Estimates for ideal, clean interfaces

P6/mmm ThNi2(10-10) on P42/mnm SnO2(100) by ML-r²SCAN+rVV10 (remark: this method failed a lab check: work of separation) → interfacial work of separation 3.4 J/m²
InSe(0001) [P6<sub>3</sub>/mmc] on InS(010) [Pnnm] by ML-r²SCAN+rVV10 → interfacial work of separation 0.2 J/m²
Ce(001) on Sr-ended SrZrO3(010) (orthorhombic perovskite structure) by ML-r²SCAN+rVV10 (remark: this method failed a lab check: a work of adhesion's change between two substrates) → interfacial work of separation 1.2 J/m²
MgCu<sub>2</sub>(100) [Fd-3m] on V<sub>3</sub>Sn(100) [Pm-3n] by ML-r²SCAN+rVV10 → interfacial work of separation 3.5 J/m²
Pd<sub>7</sub>Se<sub>2</sub>(100) [P2<sub>1</sub>/c] on TlI(010) [Cmcm] by ML-r²SCAN+rVV10 (remark: this method failed a lab check: work of separation) → interfacial work of separation 0.9 J/m²
RuB<sub>2</sub>(110) [Pmmn] on BP(110) [F-43m] by ML-r²SCAN+rVV10 (remark: this method failed a lab check: work of separation) → interfacial work of separation 2.7 J/m²
P6/mmm YB2(11-20) on Pm-3m PaIr3(111) by ML-r²SCAN+rVV10 → interfacial work of separation 3.5 J/m²
MgF<sub>2</sub>(100) [P4<sub>2</sub>/mnm] on NiBr<sub>2</sub>(0001) [R-3m] by ML-r²SCAN+rVV10 → interfacial work of separation 0.2 J/m²
I4/mmm Gd2BiO2(101) on Fm-3m MgS(100) by ML-r²SCAN+rVV10 (remark: this method failed a lab check: work of separation) → interfacial work of separation 0.9 J/m²
R-3m CuFeO2(01-12) on F-43m ZnTe(100) by ML-r²SCAN+rVV10 → interfacial work of separation 0.8 J/m²
NdTe(100) [Fm-3m] on Ni<sub>3</sub>Si(100) [Pm-3m] by ML-r²SCAN+rVV10 → interfacial work of separation 2.6 J/m²
TiAl(001) [P4/mmm] on Ca<sub>3</sub>Ti<sub>2</sub>O<sub>7</sub>(100) [Cmc2<sub>1</sub>] by ML-r²SCAN+rVV10 (remark: this method failed a lab check: work of separation) → interfacial work of separation 2 J/m²
Ag(111) on CaO(001) (rock salt structure) by ML-r²SCAN+rVV10 (remark: this method failed a lab check: a work of adhesion's change between two substrates) → interfacial work of separation 0.7 J/m²
Ta<sub>2</sub>Ni(211) [I4/mcm] on CdCl<sub>2</sub>(0001) [R-3m] by ML-r²SCAN+rVV10 (remark: this method failed a lab check: work of separation) → interfacial work of separation 1.1 J/m²
MgAl<sub>2</sub>O<sub>4</sub>(110) [Fd-3m] on RbI(110) [Fm-3m] by ML-r²SCAN+rVV10 → interfacial work of separation 0.4 J/m²
LaMg<sub>3</sub>(100) [Fm-3m] on Bi(01-12) [R-3m] by ML-r²SCAN+rVV10 → interfacial work of separation 1.7 J/m²